Within ML-r2SCAN, AuNb2Ti [P21/m, monoclinic] is found to have an estimated electronic band gap of 0.0 eV.

Within ML-r²SCAN+U+rVV10, AgBiNiF6 [P-31c] is found to have an estimated electronic band gap of 3.3 eV.

Within ML-r2SCAN, AgAu9In2 [P4/mmm, tetragonal] is found to have an estimated electronic band gap of 0.0 eV.

Within ML-r2SCAN, Ca2In4MgSi3 [P-4m2, tetragonal] is found to have an estimated electronic band gap of 0.0 eV.